Learned estimates of DFT results for real and hypothetical materials.

Calculations on monoclinic Ca3TlGa4Cl19 (Cm) with ML-r²SCAN+rVV10 yield a C11 of 27 GPa. With ML-r²SCAN, we obtain for hexagonal Ga2AgP2 (P6_3/mmc) a C11 of 133 GPa. Calculations on cubic Th3Ni3As4 (I-43d) with ML-r²SCAN+rVV10 yield a C11 of 212 GPa. Calculations on trigonal Sr10NbCo3Mo4O26 (P3m1) with ML-r²SCAN yield a C11 of 238 GPa. With ML-r²SCAN+U and HSE06, we obtain for MgDyCrO4 (I4mm) a C11 of 351 GPa. With ML-r²SCAN, we obtain for cubic LiTiPd6 (Fm-3m) a C11 of 196 GPa. With ML-r²SCAN, we obtain for rhombohedral La6TiRh2Au (R3) a C11 of 59 GPa. With ML-r²SCAN+U, we obtain for hexagonal Rb9PuMn3F24 (P6_3mc) a C11 of 45 GPa. With ML-r²SCAN, we obtain for La2RhIrSn2 (Pmc21) a C11 of 140 GPa. Calculations on LuTa2Zn2Ga6Co6 (Immm) with ML-r²SCAN yield a C11 of 271 GPa. Calculations on CuMgIn2Cl4 (P-6m2) with ML-r²SCAN+rVV10 yield a C11 of 49 GPa. With ML-r²SCAN+rVV10, we obtain for orthorhombic AgSnHSeS2 (Fmm2) a C11 of 64 GPa. Calculations on orthorhombic Na5YFe2GeSb2 (Pnma) with ML-r²SCAN yield a C11 of 61 GPa. Calculations on hexagonal Gd3ZnAlTe7 (P6_3) with ML-r²SCAN yield a C11 of 71 GPa. Calculations on rhombohedral Ca4Mg8Sc3Pd6 (R3m) with ML-r²SCAN yield a C11 of 84 GPa. With ML-r²SCAN, we obtain for monoclinic LaCe3Zr2Ga6Pd4 (Cm) a C11 of 135 GPa.